# Properties predicted by machine learning for known or invented materials (not calculations)

With ML-r²SCAN+rVV10, we obtain for Ra2BiAlTe5 (Cmc21) an elastic stiffness constant C11 of 61 GPa.
Calculations on tetragonal V3CrGa4 (#123) with ML-DFT-r2SCAN yield an elastic stiffness constant C11 of 167 GPa.